Machine-learning estimates, not calculations

Q: What does ML-r²SCAN+rVV10 give for cubic PmPo (100) on trigonal MgO2H2 (0001) (remark: this method failed a lab check: work of separation)?
A: The interface separation energy is 0.37 J m⁻².

Q: What does ML-r²SCAN+rVV10 give for tetragonal PdHg (111) on cubic Ir3Ge7 (100)?
A: The interface separation energy is 2.4 J m⁻².

Q: What does ML-r²SCAN+rVV10 give for hexagonal C (0001) on hexagonal Pd2Ge (10-10)?
A: The interface separation energy is 0.58 J m⁻².

Task: estimate the ML-r²SCAN+rVV10 result for I4/mcm Ni2B(101) on Cmcm NbB(010).
Answer: interface separation energy 5.26 J m⁻²

Task: estimate the ML-r²SCAN+rVV10 result for Fm-3m LaMg3(100) on P-3m1 La2O3(01-11) (remark: this method failed a lab check: work of separation).
Answer: interface separation energy 1.06 J m⁻²

Task: estimate the ML-r²SCAN+rVV10 result for R-3m TlBiS2(0001) on Fm-3m CoO(100).
Answer: interface separation energy 0.41 J m⁻²

Task: estimate the ML-r²SCAN+rVV10 result for monoclinic Pd7Se2 (001) on ZrSi2-type HfGe2 (010).
Answer: interface separation energy 3.08 J m⁻²

Q: What does ML-r²SCAN+rVV10 give for tetragonal ZrH2 (112) on cubic TmMg (100)?
A: The interface separation energy is 2.18 J m⁻².

Task: estimate the ML-r²SCAN+rVV10 result for orthorhombic Nb2B3 (010) on hexagonal MoS2 (0001) (remark: this method failed a lab check: work of separation).
Answer: interface separation energy 1.6 J m⁻²

Q: What does ML-r²SCAN+rVV10 give for fcc Cu (110) on rhombohedral RbDyS2 (0001) (remark: this method failed a lab check: work of separation)?
A: The interface separation energy is 0.36 J m⁻².

Q: What does ML-r²SCAN+rVV10 give for tetragonal Nb5Si3 (110) on skutterudite IrAs3 (110) (remark: this method failed a lab check: work of separation)?
A: The interface separation energy is 3.66 J m⁻².

Task: estimate the ML-r²SCAN+rVV10 result for β-Ta2N (0001) on cubic V3Si (110).
Answer: interface separation energy 5.04 J m⁻²

Task: estimate the ML-r²SCAN+rVV10 result for NaCl-type NdSb (100) on cubic Yb (110).
Answer: interface separation energy 1.18 J m⁻²

Q: What does ML-r²SCAN+rVV10 give for face-centered cubic Ag (110) on orthorhombic ScGe2 (021)?
A: The interface separation energy is 1.95 J m⁻².

Task: estimate the ML-r²SCAN+rVV10 result for face-centered cubic Ni (111) on cubic CdSe (111)A (remark: this method failed a lab check: work of separation).
Answer: interface separation energy 1.71 J m⁻²

Q: What does ML-r²SCAN+rVV10 give for cubic AlP (100) on monoclinic Lu2WO6 (100)?
A: The interface separation energy is 1.7 J m⁻².